ML estimates for known or invented materials (not simulated directly):

When monoclinic Cu2MoO5 [C2] is calculated with ML-DFT-r2SCAN, the ω_LO,max at Γ is 960 cm-1. We ran ML-DFT-r2SCAN on Sr3Mg2AlAtH12 [P-1] and found that its ω_LO,max at Γ is 1569 cm-1. When CoIn2ZrO6 [R3] is calculated with ML-r2SCAN+U, the ω_LO,max at Γ is 667 cm-1. When trigonal SbAu2O4F [P32] is calculated with ML-DFT-r2SCAN, the ω_LO,max at Γ is 778 cm-1.